{"compound": "monoclinic La2Si2O7(011)/orthorhombic SrSi6N8(100) junction", "method": "ML-r2SCAN+rVV10 with HSE06 band edges", "valence band lineup (film measured from the substrate) [eV]": -1.2}
{"compound": "cubic KBr(100)/hexagonal CdS(10-10) junction", "method": "ML-r2SCAN+rVV10 with HSE06 band edges", "valence band lineup (film measured from the substrate) [eV]": -1.2}
{"compound": "trigonal Ge2Sb2Te5(0001)/orthorhombic SrV2O6(101) junction", "method": "ML-r2SCAN+rVV10 with HSE06 band edges", "valence band lineup (film measured from the substrate) [eV]": 3.2}
{"compound": "orthorhombic InGaN2(110) [wurtzite (10-10)]/TiO2(100) (P42/mnm) junction", "method": "ML-r2SCAN+rVV10 with HSE06 band edges", "valence band lineup (film measured from the substrate) [eV]": 1.5}
{"compound": "P63mc CdSe(11-20) on F-43m GaAs(110), fit 2", "method": "ML-r2SCAN+rVV10 with HSE06 band edges", "valence band lineup (film measured from the substrate) [eV]": -1.0}
{"compound": "orthorhombic CuSbS2(001)/cubic TiPtGe(100) junction", "method": "ML-r2SCAN+rVV10 with HSE06 band edges", "valence band lineup (film measured from the substrate) [eV]": -0.5}
{"compound": "P63mc ZnO(11-20) on P63/mmc WSe2(0001)", "method": "ML-r2SCAN+rVV10 with HSE06 band edges", "valence band lineup (film measured from the substrate) [eV]": -1.4}
{"compound": "rhombohedral SrNiF6(11-20)/orthorhombic SiS2(100) junction", "method": "ML-r2SCAN+rVV10 with HSE06 band edges", "valence band lineup (film measured from the substrate) [eV]": -2.8}